Estimated by a model fitted to DFT

Task: estimate the ML-estimated HSE06 result for O on Ti's site next to Re on Ti's site in anatase TiO2 (space group I41/amd) (remark: shallow levels aren't counted).
Answer: transition level above valence band (+2/+1) 2.84 eV

Q: What does ML-HSE06 give for interstitial carbon beside a Ca_Ga substitution in zinc-blende GaAs (remark: shallow levels aren't counted)?
A: The ε(0/-1) referenced to the valence band edge is 0.61 eV.

Task: estimate the surrogate HSE06 result for a single P atom replacing Ga directly beside a single Si atom replacing Ga in CuAu-I ordered InGaAs2 (space group P-4m2) (an ordered alloy) (remark: shallow levels aren't counted).
Answer: thermodynamic +3/+2 level above the valence band 0.19 eV

Task: estimate the ML-predicted HSE06 result for a Si atom at an interstitial site beside Pt on the Si site in silicon (remark: shallow levels aren't counted).
Answer: E(+2/+1) − E_VBM 0.23 eV

Task: estimate the ML-HSE06 result for Hf on the Sn sublattice and a vacant Sn site on neighbouring sites in rutile SnO2 (remark: shallow levels aren't counted).
Answer: transition level for 0/-1 relative to the VBM 1.83 eV

Task: estimate the ML-estimated HSE06 result for interstitial O beside substitutional Y on the In sublattice in crystalline InGaZnO4, with Ga and Zn ordered in rows (remark: shallow levels aren't counted).
Answer: position of the 0/-2 level above the VBM 2.68 eV

Task: estimate the ML-estimated HSE06 result for interstitial Be next to interstitial H in monoclinic ZrO2 (remark: shallow levels aren't counted).
Answer: location of ε(+1/-1) above the valence band edge 4.71 eV

Task: estimate the surrogate HSE06 result for the F interstitial next to substitutional Se on the O site in α-Al2O3 (space group R-3c) (remark: shallow levels aren't counted).
Answer: ε(+2/+1) above the valence band maximum 1.22 eV

Task: estimate the ML-estimated HSE06 result for a complex of Cd in place of one Ga atom and Mo replacing a Ga atom in β-Ga2O3 (remark: shallow levels aren't counted).
Answer: +1/0 level, VBM-referenced 2.46 eV

Task: estimate the estimated HSE06 result for a complex of substitutional antimony on the lanthanum sublattice and silicon at an oxygen site in hexagonal La2O3 (remark: shallow levels aren't counted).
Answer: transition level above valence band (0/-1) 3.71 eV

Task: estimate the ML-estimated HSE06 result for a nearest-neighbor pair of W at a Sc site and an Al_Sc substitution in bixbyite Sc2O3 (remark: shallow levels aren't counted).
Answer: thermodynamic +3/+2 level above the valence band 2.46 eV

Task: estimate the ML-HSE06 result for an extra, interstitial N atom beside a Mn atom at an interstitial site in monoclinic HfO2 (remark: shallow levels aren't counted).
Answer: E(+4/+3) − E_VBM 1.37 eV

Task: estimate the ML-predicted HSE06 result for the Ba_Si-K_i complex in alpha-quartz SiO2 (space group P3221) (remark: shallow levels aren't counted).
Answer: 0/-1 ionization level above the VBM 2.5 eV

Task: estimate the surrogate HSE06 result for Al occupying one Si site with Sb substituting for C as its nearest neighbour in 4H-SiC (remark: shallow levels aren't counted).
Answer: energy of the +2/+1 transition above the valence band top 0.18 eV

Task: estimate the surrogate HSE06 result for a P_C substitution next to a Na_i interstitial in C (space group Fd-3m) (remark: shallow levels aren't counted).
Answer: energy of the +2/+1 transition above the valence band top 3.24 eV

Q: What does ML-predicted HSE06 give for the Ga_P-Re_In complex in zinc-blende InP (remark: shallow levels aren't counted)?
A: The transition level above valence band (+1/0) is 0.43 eV.